These calculated values have been blurred a little, so none is exact

| crystal | symmetry | system | method | remark | result |
|---|---|---|---|---|---|
| silicon | - | Bi substituting for Si adjacent to an extra Si atom between lattice sites | approximate HSE06 | - | transition level below conduction band (+1/0) 0.41 eV |
| quartz (SiO2) | P3221 | O_i-O_i pair | approximate HSE06 | - | binding energy (positive if they attract) (Fermi level at mid-gap) 2.1 eV |
| Sc2O3 | - | interstitial Au atom [-1], bixbyite | approximate r2SCAN | In r2SCAN a form with the displaced host atom further from the guest, or the host further rearranged, lies up to 0.8 eV below the lowest compact form | activation energy for migration (in all three dimensions) 1.3 eV |
| wurtzite AlN | - | hafnium substituting for aluminum paired with an extra, interstitial nitrogen atom | approximate HSE06 | - | charge-conserving binding energy for Hf_Al(+1) + N_i(+1) → Hf_Al–N_i(+2) -0.8 eV |
| La2O3 | P-3m1 | Cl on O moving with a neighbouring V_O with charge +1, hexagonal | approximate r2SCAN | If the spin changes on the way, to 2 unpaired electrons, the barrier in r2SCAN could be as low as 2.40 eV; If the spin changes on the way, to 2 unpaired electrons, the barrier in HSE06 could be as low as 2.57 eV | migration enthalpy (within the (0 0 1) plane) 2.79 eV |
| wurtzite GaN | - | O_N-O_N complex | approximate HSE06 | - | binding energy (positive if they attract) (between neutral defects) -0.53 eV |
| cubic GaAs | - | B on Ga's site next to interstitial H | approximate HSE06 | - | +1/0 transition level relative to the CBM (downward) 0.79 eV |
| cubic Y2O3 | Ia-3 | nearest-neighbour configuration of interstitial O and Zr substituting for Y | approximate HSE06 | - | binding energy (positive if they attract) (Zr_Y(+1) + O_i(-2) → Zr_Y–O_i(-1)) 0.63 eV |
| SiC | F-43m | Te migration by the vacancy mechanism, 3C, on Si's site, paired with a vacancy of Si, charge +1, unpaired electrons: 1 | approximate r2SCAN | - | migration barrier (in all three dimensions) 5.85 eV |
| monoclinic ZrO2 | - | Cl in interstitial configuration in the +1 charge state | approximate r2SCAN | The r2SCAN search in 96 sites also met a path whose top is at only about 1.2 eV | migration barrier (within the (1 0 0) plane) 1.91 eV |
| zircon, ZrSiO4 | - | mobile interstitial Cr carrying total charge +3, unpaired electrons: 3 | approximate r2SCAN | - | long-range migration barrier (along [0 0 1]) 1.52 eV |
| monoclinic HfO2 | - | F on O's site next to La on Hf's site | approximate HSE06 | - | energy of the 0/-2 transition above the valence band top 5.58 eV |